Learned estimates of DFT results for real and hypothetical materials (not calculations).

amorphous Sn41Zn36Ga23 oxide by ML-r2SCAN+rVV10 (remark: a learned potential made the glass) → formation energy per atom -1.76 eV atom⁻¹
a-Hf0.9Al0.06La0.04O1.62N0.22 by ML-r2SCAN+rVV10 (remark: a learned potential made the glass) → formation energy per atom -3.46 eV atom⁻¹